A fitted model's guesses for real and hypothetical materials (not simulated directly).

intermetallic TaFe2Mo9 (P4/mmm); ML-r2SCAN; B_0: 246 GPa
ZnIn2Te5Pt3 (I-4m2); ML-r²SCAN+rVV10; B_0: 74 GPa
intermetallic ZrRuCrSn (F-43m); ML-r²SCAN+rVV10; B_0: 154 GPa
Sr4MgPd (F-43m); ML-r2SCAN; B_0: 21 GPa
lanthanum manganese titanium oxide LaMn3Ti4O12 (Im-3); ML-r²SCAN+U; B_0: 208 GPa
intermetallic PdGa3Os4 (Im-3m); ML-r2SCAN; B_0: 270 GPa
strontium calcium gold antimonide SrCaAuSb (C2/m); ML-r²SCAN+rVV10; B_0: 43 GPa
intermetallic Pt3Ag2 (I4/mmm); ML-r2SCAN; B_0: 190 GPa
sodium bismuth sulfide Na6BiS2 (P-3m1); ML-r²SCAN+rVV10; B_0: 24 GPa
Li4CeTiTl4Te8 (P42/mcm); ML-r2SCAN; B_0: 23 GPa
Ga8AsNb7O32 (P2); ML-r2SCAN; B_0: 208 GPa
intermetallic Al4IrZn5 (P4/mmm); ML-r2SCAN; B_0: 115 GPa
C8H12NO5PS2 (P21/m); ML-r²SCAN+rVV10; B_0: 15 GPa
intermetallic Sc2ZnNi3 (R-3m); ML-r2SCAN; B_0: 136 GPa
ordered CuTe1.5Se0.5 (P21); ML-r²SCAN+rVV10; B_0: 53 GPa
Y4ScIn3Te2Se (Cmmm); ML-r2SCAN; B_0: 64 GPa